To the reader: each result here is what a machine-learned model estimates the named functional would give, not a calculation or measurement. Some random noise has been added.

For a single Au interstitial held at the vacancy-centred InV cluster in Si (Fd-3m) (remark: all defects neutral), the interstitial-to-cluster binding energy expected from ML-HSE06 is 4.40 eV.
Estimated relaxed work of separation for Pd(111)/cubic perovskite-type KTaO3(110) with a sheet density of 5.9e14 H atoms per cm² between film and substrate (remark: not checked against measurements) (ML-r2SCAN): 0.5 J/m².
Using ML-HSE06, we find that the sequential binding energy (energy with which the preformed neutral cluster holds one further neutral interstitial) for the complex formed when interstitial F joins a monovacancy with three Mg substituted in its first shell in germanium is about 4.19 eV.
With exchange and correlation described by ML-r2SCAN+rVV10, the relaxed work of adhesion for Nb(110) in contact with fluorite-type BaF2(110) across an interface containing 10.4 Al atoms per square nanometre (remark: this method failed a lab check: a work of adhesion's change between two substrates) is 0.86 J/m2.
Estimated pairing energy (isolated neutral defects minus neutral pair, positive if bound) for an interstitial O atom as a nearest neighbour of Y on a host lattice site in Ge (Fd-3m) (ML-HSE06): 1.6 eV.
With exchange and correlation described by ML-HSE06, the defect-defect binding energy for Te at a site normally held by Se and As occupying one Se site in adjacent positions in the monolayer MoSe2 lattice (remark: all defects neutral) is about 0.3 eV.
For a complex of the As_Si substitutional defect and the Co-on-Si substitution at nearest-neighbour separation in SiGe, ordered as zinc blende (the real alloy is random) (remark: all defects neutral), the binding energy at the ML-HSE06 level of theory is 1.4 eV.
The predicted neutral-interstitial binding energy for germanium containing an extra Au atom between lattice sites attached to a vacancy whose nearest neighbours include four In, using ML-HSE06, is 2.29 eV.
For the 1NN complex of one Sn atom in place of a host Ge atom with Zn occupying one Si site in SiGe, ordered as zinc blende (the real alloy is random), the neutral-pair binding energy (positive when the pair is more stable than its separate neutral parts) at the ML-HSE06 level of theory is 0.3 eV.
ML-r2SCAN+rVV10 puts the relaxed separation work for the Ir(111)/rock salt-type VN(001) interface after the addition of S at a dose of 3.3e14 cm^-2 (remark: this method has passed no lab check, and failed one on pairs that react) at 1.0 J/m2.
For a system consisting of an extra Au atom between lattice sites in the first coordination shell of a single B atom replacing In in zinc-blende InP, the ML-HSE06 pair binding energy (energy of the isolated neutral defects minus that of the neutral pair) is about 0.8 eV.
As for the Al_i defect sitting between the LaNi3 film and the Si(111) surface (remark: an idealized interface), the segregation energy (negative when the best interface site is more stable than a site inside the semiconductor) with ML-r2SCAN comes out at -2.9 eV.
